Estimated by a model fitted to DFT

Calculations on B1 CdO(100) on cubic antiperovskite Ca₃PN(100) with ML-r²SCAN+rVV10 yield a work of separation of 1.21 J/m².
With ML-r²SCAN+rVV10, we obtain for P4/mbm Hf3Si2(110) on Fm-3m Rh(100) a work of separation of 6.04 J/m².